Estimates, from a fitted model

Each compound, then its ML-estimated atomic volume [Å³]
CrY2S4N4F24 15.43
K3La9Fe8O27 13.07
Nd2CN2O2 15.50
orthorhombic LaFeSe3 (Pnma) 23.1
Ca2Ti2As4Ru2O 17.72
Yb2HfTi5Zn6O21 10.94
Al13Tl3Te21 32.4
LiSb(SnO3)3 11.40
Tl2BiP1.9Ta0.1S7 25.4
CaIrGeO5 12.15
monoclinic Li8Ca4BiCl2O3 (C2/c) 16.61
K2N14C4S4O9 14.67
GeW2C10I2O10 19.67
K2NiS2 26.0
Be1.9Co0.1Te7Cl6 30.1
MgPd0.8Ti0.2F6 12.19
CuHgTe4N4O4 18.51
Fe0.94Mg1.06SiO4 10.39
Hf5AlGe3 18.52
monoclinic TbTaSe4 (C2/c) 24.3
Bi1.73Sb0.27Se3 28.1
HfGaPd2 15.97
rhenium pentafluoride (ReF5) 14.11
Er7Au3 25.4